Surrogate-model predictions for real and hypothetical materials.

With ML-r2SCAN+U, we obtain for orthorhombic Ba1 Cr1 F5 (Immm) an E_f of -3.56 eV atom⁻¹.
With ML-r2SCAN meta-GGA, we obtain for monoclinic Al1 Ni3 Pt1 Ta3 Ti2 (C2/c) a predicted E_gap of 0.00 eV.
Calculations on the TiB2/Si(001) metal-semiconductor junction, with segregated Sr with ML-r2SCAN meta-GGA yield an interfacial energy σ of 1.98 J/m^2.
With ML-r2SCAN+U, we obtain for rhombohedral O5 Te1 V1 (R32) a hole effective mass m_h* of 6.2 mₑ.
With ML-r2SCAN+rVV10, we obtain for amorphous Te0.72Zr0.28O2 (remark: a learned potential made the glass) a density ρ of 5.32 g cm⁻³.
With ML-r2SCAN meta-GGA, we obtain for amorphous Ta2O5-HfO2-TiO2 (22.6 mol% HfO2 and 16.1 mol% TiO2, balance Ta2O5) (remark: a learned potential made the glass) a static dielectric constant ε_0 of 19.3.
Calculations on a fluorine-on-oxygen substitution (F_O) in monoclinic Ba3 O9 U2 Y1 (Cm) with ML-HSE06 hybrid DFT (remark: further charges may be stable) yield a charge-state transition level (0/+) referenced to the VBM of 1.61 eV.
With ML-r2SCAN meta-GGA, we obtain for the (001) surface of Mn8Cr8C4S3N3 (P1) a vacuum work function of 4.21 eV.
Calculations on the Rh3Te2/Ge(111) metal-semiconductor junction with ML-r2SCAN with HSE06 band edges (remark: this method failed a lab check) yield an n-type Schottky barrier of 0.67 eV.
Calculations on orthorhombic Ga1 Pr3 Se2(010) (Fddd) with ML-r2SCAN+rVV10 yield a γ_surf of 0.82 J/m^2.
With ML-r2SCAN meta-GGA, we obtain for a dilute Bi solute in Ag (Fm-3m) a solution energy relative to the elemental solute of 0.58 eV.
With ML-r2SCAN meta-GGA, we obtain for amorphous HfSiO4 with a largely disordered LuPt metal gate, interfacial oxygen 4.5 nm⁻² (remark: a learned potential made the glass) an unrelaxed work of separation of 2.75 J/m^2.
Calculations on TlFeAg2Te6 (C2/c) with ML-r2SCAN meta-GGA yield an electronic part of the relative permittivity (ε_el) of 20.8.
With ML-r2SCAN+rVV10 with HSE06 band edges, we obtain for a film of Pm-3m YMg(111) on R-3m RbNdO2(0001) (remark: this method failed a lab check; 4f levels left out) an n-type Schottky barrier of 4.16 eV.
With ML-r2SCAN meta-GGA, we obtain for the Ni2P/AlGaN2(000-1) metal-semiconductor junction an interfacial energy σ of 1.68 J/m^2.
Calculations on Ti solute in Cu at 800 K with ML-r2SCAN meta-GGA yield a grain boundary segregation free energy of -0.42 eV.
With ML-DD-RSH-CAM with spin-orbit coupling, we obtain for monoclinic Ga1 Mo1 Nb1 O7 (P2_1/c) a predicted E_gap of 4.84 eV.
With ML-r2SCAN+rVV10 with HSE06 band edges, we obtain for Pm-3m Mg3NF3(100) deposited on Fm-3m BaF2(111) an E_v(film) - E_v(substrate) of 3.90 eV.
Calculations on Pnma Ir2Si(001) on P2_1/c Ca3WO6(001) with ML-r2SCAN+rVV10 (remark: this method failed a lab check) yield a W_sep of 1.79 J/m^2.
With ML-r2SCAN+rVV10 with HSE06 band edges, we obtain for R-3m RbLuS2(0001) deposited on P-62m CaP(10-10) an E_v(film) - E_v(substrate) of -0.24 eV.
With ML-r2SCAN meta-GGA, we obtain for orthorhombic Al3 Hg2 P5 Sr2 Zn4 (P2_12_12_1) (temperature: 300) an isotope-pure κ_ph at room temperature, averaged over directions (BTE, r2SCAN) of 1.28 W m-1 K-1.
With ML-r2SCAN meta-GGA, we obtain for amorphous Co45Fe44B11 (remark: a learned potential made the glass; the modulus is about 15% above a fully relaxed glass's) an elastic modulus of 162 GPa.
Calculations on monoclinic SiC4N4H10 (P2_1) with ML-r2SCAN meta-GGA (remark: without LO-TO splitting) yield a highest Γ-point phonon frequency of 3377 cm-1.
With ML-HSE06 hybrid DFT, we obtain for trigonal Mg2 O5 Sc2 (P-3) an electronic part of the relative permittivity (ε_el) of 3.49.